the Al2O3/GaTa interface, interfacial oxygen 2 nm⁻² was studied in ML-DFT-r2SCAN (remark: a learned potential made the glass; this method failed a lab check), where its effective work function equals 4.41 eV.

crystalline WZrN2 on amorphous Al2O3 with 2 O/nm² between them was studied in ML-DFT-r2SCAN (remark: a learned potential made the glass; this method failed a lab check), where its effective work function equals 4.61 eV.

Within ML-DFT-r2SCAN, the HfSiO4/Pt3Cu interface, interfacial oxygen 2 nm⁻² (remark: a learned potential made the glass; this method failed a lab check) is found to have an effective work function of 5.73 eV.

Within ML-DFT-r2SCAN, the ZrO2/Ti3Cd interface (remark: a learned potential made the glass; this method failed a lab check) is found to have an effective work function of 3.73 eV.

the HfO2/IrY interface was studied in ML-DFT-r2SCAN (remark: a learned potential made the glass; this method failed a lab check), where its effective work function equals 3.45 eV.

Within ML-DFT-r2SCAN, the Al2O3/SnV interface (remark: a learned potential made the glass; this method failed a lab check) is found to have an effective work function of 4.38 eV.

Within ML-DFT-r2SCAN, RuY on amorphous HfO2 (remark: a learned potential made the glass; this method failed a lab check) is found to have an effective work function of 3.35 eV.

Os3Lu on amorphous Al2O3 with 4.5 O/nm² between them was studied in ML-DFT-r2SCAN (remark: a learned potential made the glass; this method failed a lab check), where its effective work function equals 4.13 eV.